These calculated values have been blurred a little, so none is exact

{"formula": "HfSiO4", "sg": "I41/amd", "case": "Ga migration by the interstitial mechanism, zircon-type, charge +3", "xc": "approximate r2SCAN meta-GGA", "migration energy along [0 0 1] [eV]": 0.28}
{"formula": "rutile stannic oxide", "case": "Al substitutional on Sn complexed with an Al substitutional on Sn (Al_Sn–Al_Sn)", "xc": "approximate HSE06 hybrid DFT", "E(0/1-) - E_VBM [eV]": 0.96}
{"formula": "zinc-blende Si₀.₅Ge₀.₅", "case": "Si-site vacancy complexed with interstitial H (V_Si–Hᵢ), an ordered alloy", "xc": "approximate HSE06 hybrid DFT", "E(0/1-) - E_VBM [eV]": 0.16}
{"formula": "wurtzite GaN", "sg": "P63mc", "case": "As on N's site next to In on Ga's site", "xc": "approximate HSE06 hybrid DFT", "binding energy (energy released on pairing) for Fermi energy at the valence band edge [eV]": -0.62}